These calculated values have been blurred a little, so none is exact

1. zinc-blende ZnTe, P_Te substitution next to P on the Te site: approximate HSE06 defect-pair binding energy for P_Te(-1) + P_Te(-1) + 2 h⁺ → P_Te–P_Te(0) -0.05 eV
2. 4H-SiC [P63mc], N atom occupying a C site next to a V_C vacancy: approximate HSE06 binding energy of the pair in charge state +2 -0.4 eV
3. rock-salt MgO, single B atom replacing Mg immediately neighbouring the Na_Mg substitutional defect: approximate HSE06 defect-pair binding energy for B_Mg(+1) + Na_Mg(-1) → B_Mg–Na_Mg(0) 0.6 eV
4. zinc-blende BAs, interstitial Cu atoms, q = +1: approximate HSE06 migration barrier (in all three dimensions) 1.89 eV